- GaAs0.25Sb0.75/In0.5Ga0.5As on In0.125Ga0.875As(001): ML-HSE06 + SOC predicted band gap E$_g$ of the first layer 0.6 eV
- amorphous Ta44Al40Hf16 oxide: ML-r2SCAN+rVV10 (remark: a learned potential made the glass) mean cationic coordination number ⟨CN⟩ 5.4
- HgB$_{12}$H$_{12}$ (space group No. 166), calculated at 300 K: ML-r2SCAN meta-GGA median group velocity v$_g$ of the heat carriers 1.6 km s⁻¹
- YFe$_4$RuO$_9$ (space group No. 55): ML-HSE06 hybrid DFT R (below E$_g$) 0.18
- Cr$_4$SiTe$_8$ (space group No. 216): ML-r2SCAN+rVV10 constant-volume specific heat capacity at 298 K 0.24 J/g·K
- Zr3Co5B2 (space group P4/mbm): ML-r2SCAN meta-GGA 33 component of the elastic stiffness tensor in Voigt notation 309 GPa
- Mg3O2Br2 (space group C2/m): ML-r2SCAN+rVV10 net magnetic moment μ 0.00 μ_B/atom
- NbCo$_3$AgTe$_9$ (space group No. 63): ML-r2SCAN meta-GGA lattice vibrational free energy at 50 K 23 meV atom⁻¹
- UGeNb2O10 (space group Fddd): ML-r2SCAN meta-GGA total intensity of the IR-active modes 20448 km/mol
- CaOsSi$_2$ (space group No. 63): ML-r2SCAN meta-GGA binding energy per atom relative to free atoms (SOC included) 5.3 eV atom⁻¹
- LuMoSe$_3$ (space group No. 155): ML-r2SCAN+rVV10 predicted direct band gap 1.2 eV
- Co$_3$Cu (space group No. 65): ML-r2SCAN meta-GGA ε$_2$^inter(0.75 eV) 45